# ML estimates

ML-r2SCAN run on Co32Zn16Mn16BC7 (space group I4/mmm) finished: shear modulus of elasticity = 90 GPa
ML-r2SCAN run on Co3RuPd2 (space group P4/n) finished: shear modulus of elasticity = 78 GPa
ML-r2SCAN run on Ir2Sm (space group Fd-3m) finished: shear modulus of elasticity = 86 GPa
ML-r2SCAN+rVV10 run on Au2In2PtZn7 (space group Pmm2) finished: shear modulus of elasticity = 29.7 GPa
ML-r2SCAN run on ordered Co2GeTe5.5S0.5 (space group P2_1/m) finished: shear modulus of elasticity = 25.4 GPa
ML-r2SCAN+rVV10 run on BaAc2O4 (space group I-42d) finished: shear modulus of elasticity = 43.7 GPa
ML-r2SCAN+rVV10 run on NpBaRb2Te4 (space group P2/m) finished: shear modulus of elasticity = 13.2 GPa
ML-r2SCAN run on Sc3BaC2H2F (space group P6_3mc) finished: shear modulus of elasticity = 59 GPa
ML-PBEsol run on Nb12Sc9Ge11C2 (space group P6_3/mcm) finished: shear modulus of elasticity = 95 GPa
ML-r2SCAN run on Pd2Eu3 (space group R-3) finished: shear modulus of elasticity = 15.5 GPa
ML-r2SCAN run on Nb5Ta2Ti (space group I4/mmm) finished: shear modulus of elasticity = 31.7 GPa
ML-r2SCAN run on Zn4Pt4Sr3 (space group Immm) finished: shear modulus of elasticity = 27.8 GPa
ML-r2SCAN run on Zn3Cu7Sn7Bi2 (space group P2/m) finished: shear modulus of elasticity = 27.6 GPa
ML-r2SCAN+rVV10 run on Mg12Si4Ge3Bi4S12 (space group Cm) finished: shear modulus of elasticity = 24.3 GPa
ML-r2SCAN+rVV10 run on Al9GaIn2Sb12 (space group Pm) finished: shear modulus of elasticity = 30.1 GPa
ML-r2SCAN+rVV10 run on Ta2Hf4Cs2P9 (space group C2/m) finished: shear modulus of elasticity = 31.7 GPa